ML-r²SCAN predicts that Zn2InAsP4 in I-4 has a ΔE_f of -0.28 eV atom⁻¹.
ML-r²SCAN predicts that the (110) surface of TiO2 in P42/mnm has a surface energy γ of 0.80 J m-2.
ML-HSE06 + spin-orbit coupling gives the Zn0.625Mg0.375S0.9375Te0.0625–GaAs heterointerface, pseudomorphic on GaAs(001) (remark: this method failed a lab check) a VBM of Zn0.625Mg0.375S0.9375Te0.0625 relative to GaAs of -1.36 eV.
ML-r²SCAN+rVV10 with HSE06 band edges gives the ZnGeAs2(110) (I-42d)/Si2CN4(100) (Aea2) interface a VBM of ZnGeAs2 relative to Si2CN4 of 1.95 eV.